Values estimated by a neural network for materials that may not exist (not calculations).

Q: What does ML-r2SCAN+rVV10 give for HfPo2 [P-3m1]?
A: The average linear thermal expansivity at T = 300 K is 14.6 ×10⁻⁶ K⁻¹.

Q: What does ML-DFT-r2SCAN give for Ni4Ge3Si [P21/m]?
A: The average linear thermal expansivity at T = 300 K is 11.4 ×10⁻⁶ K⁻¹.

Q: What does ML-r2SCAN+rVV10 give for Sc₃Se₄ [Fm3̄m]?
A: The average linear thermal expansivity at T = 300 K is 11.9 ×10⁻⁶ K⁻¹.

Q: What does ML-r2SCAN, quasi-harmonic to first order give for ZnSc₄B [C2]?
A: The α_V/3 at 300 K (r2SCAN) is 10.2 ×10⁻⁶ K⁻¹.